| compound | symmetry | method | shear modulus G [GPa] |
|---|---|---|---|
| K2 Se4 Tl1 V1 | I4̄2m, #121 | ML-r²SCAN+rVV10 | 9.1 |